Estimated by a model fitted to DFT

Formula	Space group	System	Theory	Remark	Result
B1 MgO	-	germanium-nickel pair (Ge$_{\mathrm{Mg}}$–Ni$_{\mathrm{i}}$)	ML-predicted HSE06	shallow levels aren't counted	trap level E$_t$ − E$_v$ (-/2-) 5.89 eV
α-Al$_2$O$_3$	R-3c, No. 167	fluorine-lithium pair (FO–LiAl)	surrogate HSE06	shallow levels aren't counted	trap level E$_t$ − E$_v$ (+/0) 0.88 eV
wurtzite AlN	P63mc	As on Al's site next to Si on Al's site	estimated HSE06	shallow levels aren't counted	trap level E$_t$ − E$_v$ (3+/+) 2.47 eV
β-Ga2O3	C2/m	Mo on Ga's site next to S on O's site	ML-HSE06	shallow levels aren't counted	trap level E$_t$ − E$_v$ (6+/5+) 0.48 eV
rutile SnO$_2$	P4$_2$/mnm, No. 136	boron-yttrium pair (BSn–YSn)	estimated HSE06	shallow levels aren't counted	trap level E$_t$ − E$_v$ (2+/+) 0.06 eV
alpha-quartz SiO$_2$	-	fluorine-potassium pair (F$_{\mathrm{O}}$–K$_{\mathrm{i}}$)	ML-estimated HSE06	shallow levels aren't counted	trap level E$_t$ − E$_v$ (2+/0) 3.86 eV
monoclinic ZrO$_2$	P2$_1$/c, No. 14	beryllium-iron pair (BeZr–FeZr)	ML-estimated HSE06	shallow levels aren't counted	trap level E$_t$ − E$_v$ (2-/3-) 1.89 eV
4H-SiC	-	calcium-lanthanum pair (CaSi–LaSi)	estimated HSE06	shallow levels aren't counted	trap level E$_t$ − E$_v$ (-/2-) 1.49 eV
orthorhombic HfO$_2$	Pca2$_1$, No. 29	fluorine-lanthanum pair (FO–LaHf)	surrogate HSE06	shallow levels aren't counted	trap level E$_t$ − E$_v$ (0/2-) 5.49 eV
h-BN	P63/mmc	B on N's site next to Cd on B's site	ML-HSE06	shallow levels aren't counted	trap level E$_t$ − E$_v$ (2+/+) 1.12 eV
diamond (C)	-	hafnium-chlorine pair (Hf$_{\mathrm{C}}$–Cl$_{\mathrm{i}}$)	estimated HSE06	shallow levels aren't counted	trap level E$_t$ − E$_v$ (0/-) 4.04 eV